Properties predicted by machine learning.

We ran ML-DFT (r2SCAN) on trigonal YPdPtIn in P-3m1 and found that its predicted bandgap energy is 0.0 eV.
We ran ML-DFT (r2SCAN) on orthorhombic HgBeS2 in Pmc21 (remark: without LO-TO splitting) and found that its maximum zone-center phonon frequency (no LO-TO splitting) is 555 cm^-1.
We ran ML-DFT (r2SCAN) on orthorhombic Sr4CuAu3 in Pmm2 and found that its ρ(300 K) is 19 μΩ-cm.
When Pnma SrGd2O4(001) on Fm-3m BaS(100) is calculated with ML-r2SCAN+rVV10 with HSE06 band edges (remark: 4f levels left out), the valence band step from BaS to SrGd2O4 is -0.9 eV.
When rhombohedral Sc2OH4 in R3m (T = 300 K) is calculated with ML-DFT (r2SCAN), the monoisotopic lattice thermal conductivity is 13 W/m-K.
When orthorhombic Ti2Co3Si8Ni3Ge8 in Ibam is calculated with ML-DFT (r2SCAN), the ρ(300 K) is 59 μΩ-cm.
When Mg3MnSi9Te4Se3 in R-3 is calculated with ML-DFT (r2SCAN), the hole effective mass is 1.1 m0.
When monoclinic Ca3Ni4Si2 in C2/m is calculated with ML-DFT (r2SCAN), the bulk elastic modulus is 76 GPa.
When orthorhombic LaRh(001)/rhombohedral CaMgC2O6(10-14) is calculated with ML-r2SCAN+rVV10 with HSE06 band edges (remark: this method failed a lab check), the E_c − E_F at the interface is 2.1 eV.
When monoclinic Hf7TiN10 in C2/m is calculated with ML-DFT (r2SCAN), the rigidity modulus is 143 GPa.
We ran ML-DFT (r2SCAN) on rhombohedral Y6RuRh2Ir in R3 and found that its predicted bandgap energy is 0.0 eV.
We ran ML-r2SCAN+rVV10 with HSE06 band edges on AlN(11−20) (wurtzite structure) covered by Sc(0001) and found that its E_c − E_F at the interface is 2.2 eV.
When triclinic silver hexachlororhenate in P1 is calculated with ML-r2SCAN+rVV10, the rigidity modulus is 8 GPa.
When glassy La0.52Ti0.39Ta0.09O1.785 is calculated with ML-r2SCAN with HSE06's shift (remark: a learned potential made the glass; this method failed a lab check), the predicted optical band gap (Tauc) is 4.6 eV.
We ran ML-DFT (r2SCAN) on the (30-31) surface of KLa2H2S2 in P63/mmc and found that its work function Φ is 2.3 eV.
When the WCd2Se4 bilayer is calculated with ML-r2SCAN+rVV10 (remark: this method failed a lab check), the work of adhesion is 0.33 J/m2.
When monoclinic Hf8GeSi7Se32 in C2/m is calculated with ML-DFT (LDA), the E_form is -0.8 eV per atom.
When PbZrO3/Ba0.5Pb0.5SnO3 on LaAlO3(001) is calculated with an ML model of a dielectric-dependent hybrid + spin-orbit coupling (remark: this method failed a lab check), the valence band step from Ba0.5Pb0.5SnO3 to PbZrO3 is 0.8 eV.
We ran ML-DFT (r2SCAN) on orthorhombic Si3CO4 in Cmcm and found that its bulk elastic modulus is 105 GPa.
We ran ML-DFT (r2SCAN) on orthorhombic Zr3Pt4Si4 in Immm and found that its E_form is -1.1 eV per atom.
We ran ML-r2SCAN+rVV10 on I4/mcm Co2B(101) on Pnma MoO3(100) (remark: this method failed a lab check) and found that its interfacial work of separation is 1.5 J/m2.
When cubic LiCuZnAl in F-43m is calculated with ML-r2SCAN, quasi-harmonic to first order, the r²SCAN orientation-averaged coefficient of linear thermal expansion at room temperature is 21 10⁻⁶/K.
We ran ML-DFT (r2SCAN) on amorphous Ni69Al23La8 oxide (remark: a learned potential made the glass) and found that its DC dielectric constant is 13.
We ran ML-r2SCAN+rVV10 on the HgBi2Te4 bilayer (remark: this method failed a lab check) and found that its work of adhesion is 0.33 J/m2.